A fitted model's guesses for real and hypothetical materials

amorphous 52.6Al2O3·22.8Sc2O3·24.6MgO | an ML model of a learned potential | density: 3.2 g/cc
amorphous 36.1La2O3·63.9SiO2 | an ML model of a learned potential | density: 4.7 g/cc
amorphous Si65Al35 oxynitride with 15% N | an ML model of a learned potential | density: 2.5 g/cc
a-Al30As9Te61 | an ML model of a learned potential | density: 4.7 g/cc